Within ML-r²SCAN+rVV10, a cubic Cu3TaSe4(110)/tetragonal K2PdCl4(201) junction (remark: this method failed a lab check) is found to have a work of interfacial separation of 0.46 J m-2.